Machine-learning estimates, not calculations

Compound, Case, Theory, Result
monoclinic HfO2, nearest-neighbor pair of a K_i interstitial and interstitial C, ML-predicted HSE06, binding energy (positive if they attract) (C_i(+4) + K_i(+1) → C_i–K_i(+5)) -0.58 eV
4H-SiC, complex of Cl in place of one C atom and a Te atom occupying a Si site, estimated HSE06, neutral binding energy 1.66 eV